Output of a DFT surrogate for materials that may not exist (not first-principles results).

| formula | symmetry | functional | refractive index at 589 nm |
|---|---|---|---|
| monoclinic SrB2S4 | P2_1/c | ML-r2SCAN shifted to the HSE06 gap | 2.3 |
| monoclinic BaSr3Co2As2O12 | Cm | ML-r2SCAN+U shifted to the HSE06 gap | 2.4 |
| tetragonal Rb2AlH5 | P4/mmm | ML-r2SCAN shifted to the HSE06 gap | 1.7 |
| Tl6H5F | C2/m | ML-r2SCAN+rVV10 shifted to the HSE06 gap | 3.1 |